{"formula": "amorphous Zn36Sn29Ga25W10 oxide", "xc": "ML-r²SCAN with HSE06's shift", "remark": "a learned potential made the glass; this method failed a lab check", "estimated Tauc bandgap E_g [eV]": 3.17}
{"formula": "melt-quenched amorphous Si-Hf-O (cation ratio Si:Hf = 69:31)", "xc": "ML-r²SCAN with HSE06's shift", "remark": "a learned potential made the glass; this method failed a lab check", "estimated Tauc bandgap E_g [eV]": 6.25}
{"formula": "melt-quenched amorphous aluminum calcium oxide (Al0.56Ca0.44O1.28)", "xc": "ML-r²SCAN with HSE06's shift", "remark": "a learned potential made the glass; this method failed a lab check", "estimated Tauc bandgap E_g [eV]": 5.33}
{"formula": "amorphous Al40P35B25 oxide", "xc": "ML-r²SCAN with HSE06's shift", "remark": "a learned potential made the glass; this method failed a lab check", "estimated Tauc bandgap E_g [eV]": 7.30}
{"formula": "amorphous B66Si34 oxynitride with 16% N", "xc": "ML-r²SCAN with HSE06's shift", "remark": "a learned potential made the glass; this method failed a lab check", "estimated Tauc bandgap E_g [eV]": 5.77}
{"formula": "amorphous Ba42Pb33S25", "xc": "ML-r²SCAN with HSE06's shift", "remark": "a learned potential made the glass; this method failed a lab check", "estimated Tauc bandgap E_g [eV]": 1.49}
{"formula": "amorphous Sn27Te47Se26", "xc": "ML-r²SCAN with HSE06's shift", "remark": "a learned potential made the glass; this method failed a lab check", "estimated Tauc bandgap E_g [eV]": 0.50}
{"formula": "melt-quenched amorphous hafnium tantalum tungsten oxide (Hf0.54Ta0.32W0.14O2.3)", "xc": "ML-r²SCAN with HSE06's shift", "remark": "a learned potential made the glass; this method failed a lab check", "estimated Tauc bandgap E_g [eV]": 4.32}